Machine-learning estimates (not first-principles results)

Formula	Symmetry	Case	Functional	Remark	Result
Ga(010)/single-layer WSi$_{2}$N$_{4}$ contact	-	-	ML-r2SCAN+rVV10	-	unrelaxed work of separation 0.26 J/m²
F in Cu at 400 K	-	-	ML-r2SCAN meta-GGA	-	free energy of segregation to grain boundaries -1.01 eV
Cu4TeS3	Pmn21	-	ML-r2SCAN+rVV10, from the Fermi surface	-	mean plasma frequency 3.50 eV
Al$_{4}$Zn$_{6}$Ru$_{40}$Au$_{5}$	No. 71	-	ML-r2SCAN meta-GGA	-	formation energy -0.03 eV per atom
crystalline HfWC2 on amorphous HfSiO4	-	-	ML-r2SCAN meta-GGA	a learned potential made the glass	unrelaxed work of separation 1.34 J/m²
glassy SiO$_{2}$-MgO (37 mol% MgO, balance SiO$_{2}$)	-	-	ML-r2SCAN meta-GGA	a learned potential made the glass	formation energy -2.92 eV/atom
AuInS2	I-42d	(102) surface	ML-r2SCAN+rVV10	-	surface energy 0.39 J/m²
C18H26N4O12Zn	P-1	-	ML-HSE06 hybrid DFT	-	estimated band gap 3.74 eV
Ti4TlAlC2	P-6m2	-	ML-r2SCAN meta-GGA	-	resistivity at 300 K 13.7 μΩ cm
V	No. 223	single sulfur impurity atom	ML-r2SCAN meta-GGA	-	heat of solution from its element -1.78 eV
SrZn$_{3}$Cu$_{6}$SnGe$_{2}$	No. 107	-	ML-r2SCAN meta-GGA	-	estimated band gap 0.00 eV
In(101)/single-layer phosphorene contact	-	-	ML-r2SCAN+rVV10 with HSE06 band edges	this method failed a lab check	electron barrier 0.33 eV
Cr$_{3}$Al on top of a-HfSiO$_{4}$	-	-	ML-r2SCAN meta-GGA	a learned potential made the glass	unrelaxed work of separation 1.29 J/m²
Ag4TiGe3S8	R-3m	-	ML-r2SCAN meta-GGA	-	bulk modulus 79 GPa
TiB2	P6/mmm	(10-10) surface	ML-r2SCAN meta-GGA	-	surface energy 3.75 J/m²
FrTa(PO$_{4}$)$_{2}$	No. 12	-	ML-HSE06 hybrid DFT	-	estimated band gap 5.00 eV
CaPt$_{3}$	No. 65	-	ML-r2SCAN meta-GGA	-	plasma frequency 5.26 eV
La3Cu3In	Cmcm	-	ML-r2SCAN meta-GGA	-	formation energy -0.27 eV per atom
BaGaF$_{5}$	No. 4	-	ML-HSE06 hybrid DFT	-	estimated band gap 8.40 eV
RbH(100)/La$_{2}$Zr$_{2}$O$_{7}$(110)	-	-	ML-r2SCAN+rVV10 with HSE06 band edges	-	valence offset (film less substrate) 1.77 eV
Ca$_{4}$NiP$_{2}$S$_{10}$	No. 57	neutral Ni monovacancy (V$_{Ni}$), Ni-rich	ML-r2SCAN meta-GGA	-	formation energy 1.74 eV
In$_{2}$(TiO$_{4}$)$_{3}$·5H$_{2}$O	No. 2	-	ML-r2SCAN+rVV10	-	hole mass 10.2 m_e
InGaAs (In fraction 0.625)–AlSb heterointerface, strained to InAs (001)	-	-	ML-HSE06+SOC	this method failed a lab check	hole barrier from the first layer into the second -0.10 eV
P21/m MoTe2(001) on P63/mmc Ti2GaN(10-10)	-	-	ML-r2SCAN+rVV10	this method failed a lab check	work of separation 0.71 J/m²
SrAsTe$_{3}$	No. 14	N replacing As (N$_{As}$)	ML-r2SCAN+rVV10 with HSE06 band edges	further charges may be stable	transition level above valence band (0/-1) 1.01 eV
BaSn$_{2}$S$_{3}$	No. 11	H interstitial (H$_{i}$)	an ML model of the study of a defect (r2SCAN+rVV10, against HSE06's band edges)	further charges may be stable	defect's formation energy in mid-gap, under the growth that favours it 1.43 eV
Nb$_{2}$CS$_{2}$/single-layer SnSe contact	-	-	ML-r2SCAN+rVV10 with HSE06 band edges	this method failed a lab check	electron barrier 1.57 eV
La$_{4}$Zr$_{3}$TiO$_{14}$	No. 166	-	ML-r2SCAN meta-GGA	-	formation energy -3.75 eV per atom
In$_{2}$WN$_{4}$	No. 152	temperature: 300	ML-r2SCAN meta-GGA	-	mean lattice thermal conductivity with one isotope of each element at 300 K by the Boltzmann equation in r2SCAN 10.1 W/(m K)
ZrTe$_{2}$I$_{2}$	No. 12	-	ML-r2SCAN+rVV10	-	hole mass 1.13 m_e
CsRb3AlZn44Ga3	C2/m	-	ML-r2SCAN meta-GGA	-	plasma frequency 4.07 eV
a-SiO$_{2}$/a-HfO$_{2}$ interface with Li–Sr oxide interlayer (cation ratio 50:50)	-	-	ML-r2SCAN meta-GGA	a learned potential made the glass; this method failed a lab check; the HfO2 is largely crystalline	threshold shift -1.048 V